Rough figures, taken from calculations and perturbed at random.

Here the electron barrier from the first layer into the second for In0.4375Al0.5625As0.5P0.5/In0.875Ga0.125P on In0.875Ga0.125P(001) is given by approximate HSE06+SOC as about -0.54 eV.
With the approximate HSE06+SOC functional, the electron barrier from the first layer into the second for Zn0.6875Cd0.3125S0.375Te0.625/ZnTe on ZnTe(001) works out to 0.9 eV.
Method: approximate HSE06+SOC; property: electron barrier from the first layer into the second; structure: InP1−xSbx (x = 0.1875)/ZnSe1−xTex (x = 0.9375) grown on GaSb(110) (remark: this method failed a lab check: barrier for electrons); value: about 1.3 eV.
We consider GaAs1−xSbx (x = 0.9375)/InAs grown on InAs(110), for which the approximate HSE06+SOC electron barrier from the first layer into the second is -0.83 eV.
Modelling GaN/In0.3125Al0.6875N on GaN(0001) with approximate HSE06+SOC, one finds that the electron barrier from the first layer into the second is 0.1 eV.
With exchange and correlation described by approximate HSE06+SOC, the electron barrier from the first layer into the second for Hg0.625Mg0.375Se0.125Te0.875/Cd0.4375Mg0.5625Te on CdTe(001) is about 1.01 eV.
Within the approximate dielectric-dependent hybrid+SOC approximation, the electron barrier from the first layer into the second for KTa0.25Nb0.75O3/LaScO3 on NdScO3(001) (remark: this method failed a lab check: barrier for electrons) takes the value 2.99 eV.
Q: What is the approximate HSE06+SOC electron barrier from the first layer into the second for MgS/ZnS0.4375Te0.5625 on GaAs(001)? A: about -0.27 eV.
Evaluating the electron barrier from the first layer into the second for Si1−xSnx (x = 0.09375)/Si1−xGex (x = 0.59375) grown on Si0.5Ge0.5(001) with approximate HSE06+SOC gives about 0.36 eV.
If approximate HSE06+SOC is used for Si0.09375Ge0.90625/Al0.25Ga0.75As on Al0.25Ga0.75As(110) (remark: this method failed a lab check: barrier for electrons), the resulting electron barrier from the first layer into the second is about 0.42 eV.
Approximate HSE06+SOC predicts the electron barrier from the first layer into the second for In0.5625Ga0.4375As0.1875Sb0.8125/InAs1−xSbx (x = 0.4375) grown on In0.375Ga0.625Sb(001) (remark: a layer has next to no gap) to be -0.32 eV.
